| Crystal | Space group | System | Method | Migration barrier [eV] |
|---|---|---|---|---|
| AsIn | No. 225 | migration of the indium interstitial, path: the easiest | ML-HSE06 on a learned potential's paths | 0.3 |
| Sc4AuGeC2 | P-6m2 | Sc migration by the vacancy mechanism, path: the easiest | ML-r2SCAN on a learned potential's paths | 1.5 |
| SrSi4O9 | P-6c2 | Sr migration by the vacancy mechanism, charge: 2, path: the easiest | ML-r2SCAN on a learned potential's paths | 2.2 |
| Ti7NbTa8 | Fm-3m | Ta migration by the vacancy mechanism, path: the easiest | ML-r2SCAN on a learned potential's paths | 1.1 |
| CaGeO$_{3}$ | No. 14 | $\mathrm{V_{Ca}}$ migration, ion charge: 2, path: the easiest | ML-r2SCAN on a learned potential's paths | 1.5 |
| NbON | No. 14 | $\mathrm{V_{O}}$ migration, ion charge: -2, path: the easiest | ML-r2SCAN on a learned potential's paths | 1.1 |
| Ca3MgSnTe5 | Imm2 | Sn migration by the interstitial mechanism, charge: 2, path: the easiest | ML-r2SCAN on a learned potential's paths | 0.5 |
| Sc$_{6}$Rh$_{7}$Ga$_{16}$ | No. 225 | migration of the gallium interstitial, path: the easiest | ML-r2SCAN on a learned potential's paths | 1.3 |
| Sb$_{2}$S$_{3}$ | No. 166 | $\mathrm{V_{S}}$ migration, ion charge: -2, path: the easiest | ML-HSE06 on a learned potential's paths | 0.6 |
| Ba7SrTi8O24 | I4mm | O migration by the vacancy mechanism, charge: -2, path: the easiest | ML-r2SCAN on a learned potential's paths | 0.7 |
| KBaBAs$_{2}$O$_{8}$ | No. 9 | $\mathrm{V_{Ba}}$ migration, ion charge: 2, path: the easiest | ML-HSE06 on a learned potential's paths | 1.4 |
| Ba2AlNbO6 | Fm-3m | O migration by the vacancy mechanism, charge: -2, path: the easiest | ML-r2SCAN on a learned potential's paths | 1.0 |
| Sr$_{3}$La(SiN$_{2}$)$_{2}$F$_{5}$ | No. 8 | migration of the strontium interstitial, ion charge: 2, path: the easiest | ML-r2SCAN on a learned potential's paths | 0.9 |
| anti-bixbyite Mg$_{3}$N$_{2}$ | - | $\mathrm{V_{Mg}}$ migration, ion charge: 2, path: the easiest | ML-HSE06 on a learned potential's paths | 0.9 |
| BiFe$_{3}$O$_{6}$ | No. 19 | migration of the iron interstitial, ion charge: 2, path: the easiest | ML-r2SCAN+U on a learned potential's paths | 1.2 |
| RaRuO$_{4}$ | No. 15 | $\mathrm{V_{Ra}}$ migration, ion charge: 2, path: the easiest | ML-r2SCAN on a learned potential's paths | 1.0 |
| LaCu3O6 | I41/a | Cu migration by the vacancy mechanism, charge: 3, path: the easiest | ML-r2SCAN+rVV10 on a learned potential's paths | 1.6 |
| eta-Fe$_{5}$Si$_{3}$ | - | $\mathrm{V_{Fe}}$ migration, path: the easiest | ML-r2SCAN on a learned potential's paths | 1.3 |
| Mg$_{3}$WN$_{3}$ | No. 63 | $\mathrm{V_{N}}$ migration, path: the easiest | ML-r2SCAN on a learned potential's paths | 2.3 |
| Rb2ThI4Cl2 | C2/m | migration of the Th vacancy, ion charge: 1, path: the easiest | ML-HSE06 on a learned potential's paths | 1.3 |
| CsLiCdBr4 | Imma | Li migration by the vacancy mechanism, charge: 1, path: the easiest | ML-HSE06 on a learned potential's paths | 0.2 |
| Ca$_{4}$ZrO$_{6}$ | No. 2 | $\mathrm{V_{O}}$ migration, ion charge: -2, path: the easiest | ML-HSE06 on a learned potential's paths | 0.9 |
| Ti$_{2}$MoN | No. 194 | $\mathrm{V_{N}}$ migration, path: the easiest | ML-r2SCAN on a learned potential's paths | 3.1 |
| TiNb$_{2}$C | No. 65 | $\mathrm{V_{C}}$ migration, path: the easiest | ML-r2SCAN on a learned potential's paths | 2.6 |